{"compound": "BiLiSeTe", "space_group": "R3m", "method": "ML-r2SCAN shifted to the HSE06 gap", "photon energy at which the direct absorption coefficient reaches 1 μm⁻¹ [eV]": 1.77}
{"compound": "barium yttrium ruthenium oxide Ba3YRuO6", "space_group": "R-3c", "method": "ML-r2SCAN shifted to the HSE06 gap", "photon energy at which the direct absorption coefficient reaches 1 μm⁻¹ [eV]": 2.12}
{"compound": "MgAg2GeSeS3", "space_group": "Cm", "method": "ML-r2SCAN shifted to the HSE06 gap", "photon energy at which the direct absorption coefficient reaches 1 μm⁻¹ [eV]": 1.88}
{"compound": "thallium gallium chloride TlGaCl7", "space_group": "P21/c", "method": "ML-r2SCAN+U shifted to the HSE06 gap", "photon energy at which the direct absorption coefficient reaches 1 μm⁻¹ [eV]": 2.44}
{"compound": "Li4HF3", "space_group": "Pm-3m", "method": "ML-r2SCAN shifted to the HSE06 gap", "photon energy at which the direct absorption coefficient reaches 1 μm⁻¹ [eV]": 7.23}
{"compound": "CsYCoCl6", "space_group": "C2", "method": "ML-r2SCAN+U shifted to the HSE06 gap", "photon energy at which the direct absorption coefficient reaches 1 μm⁻¹ [eV]": 4.79}
{"compound": "Na2CdCl4", "space_group": "Pbam", "method": "ML-r2SCAN+rVV10 shifted to the HSE06 gap", "photon energy at which the direct absorption coefficient reaches 1 μm⁻¹ [eV]": 5.48}
{"compound": "Os2Ta2HfGdO13", "space_group": "P-1", "method": "ML-r2SCAN shifted to the HSE06 gap", "photon energy at which the direct absorption coefficient reaches 1 μm⁻¹ [eV]": 1.83}
{"compound": "Sr2CaMn6O9", "space_group": "Immm", "method": "ML-r2SCAN+U shifted to the HSE06 gap", "photon energy at which the direct absorption coefficient reaches 1 μm⁻¹ [eV]": 3.62}
{"compound": "TaGdON2", "space_group": "P21/c", "method": "ML-r2SCAN shifted to the HSE06 gap", "photon energy at which the direct absorption coefficient reaches 1 μm⁻¹ [eV]": 2.63}
{"compound": "calcium zirconium sulfide Ca2ZrS4", "space_group": "Cmmm", "method": "ML-r2SCAN+rVV10 shifted to the HSE06 gap", "photon energy at which the direct absorption coefficient reaches 1 μm⁻¹ [eV]": 2.90}
{"compound": "Sc2MgPoTeSe5", "space_group": "P21/c", "method": "ML-r2SCAN shifted to the HSE06 gap", "photon energy at which the direct absorption coefficient reaches 1 μm⁻¹ [eV]": 1.96}
{"compound": "thallium lutetium tin fluoride TlLuSnF6", "space_group": "P21/m", "method": "ML-r2SCAN shifted to the HSE06 gap", "photon energy at which the direct absorption coefficient reaches 1 μm⁻¹ [eV]": 4.83}
{"compound": "YHBr2", "space_group": "P63/mmc", "method": "ML-r2SCAN+rVV10 shifted to the HSE06 gap", "photon energy at which the direct absorption coefficient reaches 1 μm⁻¹ [eV]": 4.98}
{"compound": "TiGeTe6", "space_group": "C2/m", "method": "ML-r2SCAN+rVV10 shifted to the HSE06 gap", "photon energy at which the direct absorption coefficient reaches 1 μm⁻¹ [eV]": 0.72}
{"compound": "ordered KTlCd0.75Hg0.25Se", "space_group": "C2/c", "method": "ML-r2SCAN+rVV10 shifted to the HSE06 gap", "photon energy at which the direct absorption coefficient reaches 1 μm⁻¹ [eV]": 1.49}